Machine-learning estimates (not first-principles results)

ML-r²SCAN with HSE06 band edges run on U2Tl2V4Pb3O20 in P1, vacant oxygen site, in the growth that favours it most (remark: further charges may be stable) finished: formation energy with the Fermi level at midgap = 0.54 eV
ML-HSE06 + spin-orbit coupling run on InP/Zn0.4375Cd0.0625Mg0.5S0.25Se0.5Te0.25 heterostructure, (001) orientation, at the in-plane lattice constant of InP (remark: this method failed a lab check) finished: valence band offset E_v(InP) − E_v(Zn0.4375Cd0.0625Mg0.5S0.25Se0.5Te0.25) = 0.41 eV
ML-DFT (r2SCAN) run on BaCdAs4O12 in P2_1/c finished: m_e* = 0.46 m0
ML-hybrid DFT (HSE06) run on KTlTiF6 in P312 finished: predicted bandgap = 5.26 eV
ML-DFT (r2SCAN) run on Ac6HfNp3O20(11-1) in C2/m finished: valence band maximum below the vacuum level = 5.15 eV
ML-DFT (r2SCAN) run on GdYS3 in P3m1, at 300 K finished: lattice contribution to thermal conductivity in the isotopically pure limit = 3.6 W/m-K
an ML model of a dielectric-dependent hybrid + spin-orbit coupling run on β-Al0.75Ga1.25O3/β-In0.5Ga1.5O3 on β-In0.25Ga1.75O3(001) (remark: this method failed a lab check) finished: conduction band offset E_c(β-In0.5Ga1.5O3) − E_c(β-Al0.75Ga1.25O3) = -0.83 eV
ML-DFT (r2SCAN) run on La6Sc3Zn6Cu8Sn in P1 finished: predicted bandgap = 0.00 eV
ML-r²SCANh run on Mg5MnSe6 in C2/m (remark: without LO-TO splitting) finished: ω_max(Γ) = 289 1/cm
ML-r²SCAN with HSE06 band edges run on NbIr/SiGe (001) interface (remark: this method failed a lab check) finished: n-type Schottky barrier height = 0.64 eV
ML-r²SCAN+rVV10 run on melt-quenched amorphous 87SiO2–13Ta2O5 (mol%) (remark: a learned potential made the glass) finished: volumetric mass density = 3.47 g/cm³
ML-r²SCAN+rVV10 run on amorphous Nb49Hf25Ti14La12 oxide (remark: a learned potential made the glass) finished: formation energy E_f = -3.25 eV/atom
ML-r²SCAN+rVV10 run on K2Rb2OBr2 in P1 finished: elastic shear modulus = 6.9 GPa
ML-r²SCAN+rVV10 run on CsTlBr3 in R-3 finished: predicted bandgap = 0.82 eV
ML-r²SCAN+rVV10 with HSE06 band edges run on R3m NiS(02-21) on Cm InGa3N4(010) [wurtzite (11-20)] (remark: this method failed a lab check) finished: n-type Schottky barrier height = 0.68 eV
ML-r²SCANh run on RaTi(DyO3)2 in R-3 finished: high-frequency dielectric constant ε_∞ = 3.90
ML-r²SCAN+rVV10 run on Fm-3m BaF2(110) on P-6m2 NbN(10-12) (remark: this method failed a lab check) finished: interface separation energy = 1.39 J/m^2
ML-HSE06 + spin-orbit coupling run on In0.1875Al0.8125As0.3125P0.6875/ZnSe heterostructure, (001) orientation, at the in-plane lattice constant of GaAs (remark: this method failed a lab check) finished: valence band offset E_v(In0.1875Al0.8125As0.3125P0.6875) − E_v(ZnSe) = 0.27 eV
ML-HSE06 + spin-orbit coupling run on Al0.3125In0.6875As/Ga0.25Al0.75As heterostructure, (001) orientation, at the in-plane lattice constant of GaAs (remark: this method failed a lab check) finished: conduction band offset E_c(Al0.75Ga0.25As) − E_c(In0.6875Al0.3125As) = 0.42 eV
ML-hybrid DFT (HSE06) run on CuAsTeSe in P3m1, interstitial Te (remark: further charges may be stable) finished: transition level ε(+/0) measured from the VBM = 0.38 eV
ML-DFT (r2SCAN) run on Ta3Tc deposited on amorphous HfO2, with 2 interfacial O atoms per nm² (remark: a learned potential made the glass; this method failed a lab check) finished: gate electrode EWF = 3.88 eV
ML-DFT (r2SCAN) run on KTlRe2O8 in Pmn21 finished: m_e* = 4.9 m0
ML-r²SCAN+rVV10 run on Na2Ag2HfS4 in P42/mcm finished: bulk modulus K = 31.9 GPa
ML-r²SCAN with HSE06 band edges run on Ti3Pt/diamond (001) interface (remark: this method failed a lab check) finished: n-type Schottky barrier height = 3.70 eV
ML-DFT (r2SCAN) run on W host with Hg solute at T = 400 K finished: free energy change per solute atom on segregation from the bulk to grain boundaries = -1.79 eV
ML-r²SCAN+rVV10 with HSE06 band edges run on bcc Cs (110)/cubic BaSe (100) (remark: this method failed a lab check) finished: n-type Schottky barrier height = -0.02 eV
an ML model of the study of a defect (r²SCAN, against HSE06's band edges) run on ZnGa3ON3 in P1, magnesium at the gallium position (remark: further charges may be stable) finished: defect formation energy at mid-gap under the most favorable growth conditions = 1.51 eV
ML-r²SCAN with HSE06 band edges run on SrO in P63/mmc, Li on Sr's site (remark: further charges may be stable) finished: transition level ε(0/−) measured from the VBM = 0.93 eV
ML-DFT (r2SCAN) run on AgSbS in C2/m (remark: without LO-TO splitting) finished: ω_max(Γ) = 316 1/cm
ML-r²SCAN+U run on Li6Ni9N2O22 in P21 finished: m_e* = 6.9 m0
ML-DFT (r2SCAN) run on MnCrNi2Ir2Pd2 in P2 finished: unscreened plasma frequency = 3.18 eV
ML-DFT (r2SCAN) run on yttrium heptatantalate (YTa7O19) in P-6c2 (remark: without LO-TO splitting) finished: ω_max(Γ) = 963 1/cm